Within ML-r²SCAN+rVV10 with HSE06 band edges, the point defect H_i in NbO6TeY (No. 18) (under the most favorable growth conditions for the defect) (remark: further charges may be stable) is found to have a formation energy with Fermi level in mid gap of 0.38 eV.
Within ML-r²SCAN with HSE06 band edges, the point defect v_Hg in Al4As4HgSe (No. 39) (under the most favorable growth conditions for the defect) (remark: further charges may be stable) is found to have a formation energy with Fermi level in mid gap of 0.98 eV.
Interstitial P in Cu2HgGeS4 (Pmn21) was studied in an ML model of the study of a defect (r²SCAN, against HSE06's band edges) (remark: further charges may be stable), where its defect's formation energy in mid-gap, under the growth that favours it equals 2.79 eV.
The point defect F_S in AgLiPa2S6 (No. 146) (under the most favorable growth conditions for the defect) was studied in ML-r²SCAN with HSE06 band edges (remark: further charges may be stable), where its formation energy with Fermi level in mid gap equals 0.84 eV.
The point defect F_O in As2O6Pt (No. 53) (under the most favorable growth conditions for the defect) was studied in ML-r²SCAN with HSE06 band edges (remark: further charges may be stable), where its formation energy with Fermi level in mid gap equals 1.21 eV.
The point defect v_Ag in AgNbRb2Te4 (No. 70) (under the most favorable growth conditions for the defect) was studied in ML-r²SCAN+rVV10 with HSE06 band edges (remark: further charges may be stable), where its formation energy with Fermi level in mid gap equals 0.46 eV.
The point defect S_O in As2O8SrZn2 (No. 14) (under the most favorable growth conditions for the defect) was studied in ML-r²SCAN with HSE06 band edges (remark: further charges may be stable), where its formation energy with Fermi level in mid gap equals 1.62 eV.
Within ML-r²SCAN with HSE06 band edges, the point defect As_O in ordered Hf0.75Zr0.25O2 (No. 2) (under the most favorable growth conditions for the defect) (remark: further charges may be stable) is found to have a formation energy with Fermi level in mid gap of 4.00 eV.
Hg vacancy in Hg2InGa2AlS8 (C2) (in the growth that favours it most) was studied in ML-r²SCAN+rVV10 with HSE06 band edges (remark: further charges may be stable), where its formation energy with Fermi level in mid gap equals 1.55 eV.
The point defect Ir_Cd in ordered Mg0.5Cd0.5GeAs2 (No. 82) (under the most favorable growth conditions for the defect) was studied in ML-r²SCAN+rVV10 with HSE06 band edges (remark: further charges may be stable), where its formation energy with Fermi level in mid gap equals 2.78 eV.
The point defect Al_Ti in ordered Hf0.25Ti0.75O2 (No. 2) (under the most favorable growth conditions for the defect) was studied in ML-r²SCAN with HSE06 band edges (remark: further charges may be stable), where its formation energy with Fermi level in mid gap equals 0.69 eV.
Within ML-r²SCAN with HSE06 band edges, O vacancy in Ba4Si3O10 (Cmc21) (in the growth that favours it most) (remark: further charges may be stable) is found to have a formation energy with Fermi level in mid gap of 0.34 eV.